# Surrogate-model predictions for real and hypothetical materials

ML-r²SCAN run on triclinic Hf7Ti7Ru2O32 [P1, #1] finished: electron effective mass = 14.5 m0